Machine-learning estimates (not first-principles results)

With ML-r²SCAN+rVV10, we obtain for NiSi (001) on a Mg (10-10) substrate, lattice match 2 (remark: this method failed a lab check) a work of separation of 2.25 J/m².

Calculations on the (310) surface of Fe3Co4Ge in Im-3m with ML-r2SCAN yield a work function of 4.28 eV.

With ML-r²SCAN+U, we obtain for CaMn2(PO4)2 in C2/c a shear modulus of 35.5 GPa.

With ML-r2SCAN, we obtain for a (1-10) slab of CrFeSr2O8 in No. 2 a surface energy of 0.41 J/m².

With ML-r2SCAN, we obtain for TiCoPt2 in I4/mmm a shear modulus of 112 GPa.

Calculations on N on O's site in Sr3W2O9 in C2/c (in the growth that favours it most) with ML-r²SCAN with HSE06 band edges (remark: further charges may be stable) yield a formation energy with Fermi level in mid gap of 1.87 eV.

Calculations on VZn3 on AlGaAs2(001) with ML-r²SCAN with HSE06 band edges (remark: this method failed a lab check) yield an electron barrier of 0.99 eV.

Calculations on glassy As18Sb20S62 (at.%) with ML-r²SCAN+D3 (remark: a learned potential made the glass) yield a formation energy of -0.12 eV/atom.